| formula | symmetry | case | theory | mean lattice thermal conductivity with one isotope of each element at 300 K by the Boltzmann equation in r2SCAN [W/(m K)] |
|---|---|---|---|---|
| F2Sr | Cmc21 | temperature: 300 | ML-r2SCAN+rVV10 | 3.3 |
| InS | P-1 | - | ML-r2SCAN+D4 | 4.1 |